Machine-learning estimates for materials that may not exist (not first-principles results)

Task: estimate the ML-r²SCAN+rVV10 with HSE06 band edges result for Co(0001) on NaTaO3(001) (orthorhombic perovskite structure).
Answer: n-type Schottky barrier 0.28 eV

Q: What does ML-r²SCAN+rVV10 with HSE06 band edges give for TiAl(101) on Na2O(110) (antifluorite structure)?
A: The n-type Schottky barrier is 0.00 eV.

Q: What does ML-r²SCAN+rVV10 with HSE06 band edges give for the Co (0001)–In₂O₃ (0001) (corundum structure) interface?
A: The n-type Schottky barrier is -0.25 eV.

Q: What does ML-r²SCAN+rVV10 with HSE06 band edges give for the Cr (110)–LiGaO₂ (100) (β-NaFeO2 type) interface?
A: The n-type Schottky barrier is 1.10 eV.

Task: estimate the ML-r²SCAN+rVV10 with HSE06 band edges result for the Zn (0001)–Ga₂O₃ (100) (β-gallia structure) interface.
Answer: n-type Schottky barrier 0.41 eV

Q: What does ML-r²SCAN+rVV10 with HSE06 band edges give for the NiAl (110)–Sb₂O₃ (100) (valentinite type) interface?
A: The n-type Schottky barrier is 1.14 eV.

Q: What does ML-r²SCAN+rVV10 with HSE06 band edges give for Cr(110) on Al-ended LiAlO2(101) (γ-LiAlO2 structure)?
A: The n-type Schottky barrier is 2.72 eV.

Task: estimate the ML-r²SCAN+rVV10 with HSE06 band edges result for the Pt (001)–LaGaO₃ (100) (orthorhombic perovskite type) interface.
Answer: n-type Schottky barrier 2.70 eV

Q: What does ML-r²SCAN+rVV10 with HSE06 band edges give for Ag(001) on MgF2(100) (rutile structure)?
A: The n-type Schottky barrier is 2.19 eV.

Q: What does ML-r²SCAN+rVV10 with HSE06 band edges give for the Sb (0001)–Sr-terminated SrHfO₃ (101) (orthorhombic perovskite type) interface?
A: The n-type Schottky barrier is 3.75 eV.

Task: estimate the ML-r²SCAN+rVV10 with HSE06 band edges result for the Ru (0001)–Ta₂O₅ (110) (B-type pentoxide type) interface.
Answer: n-type Schottky barrier 1.81 eV

Task: estimate the ML-r²SCAN+rVV10 with HSE06 band edges result for the Cu (111)–Bi₂O₃ (010) (bismite type) interface.
Answer: n-type Schottky barrier 1.25 eV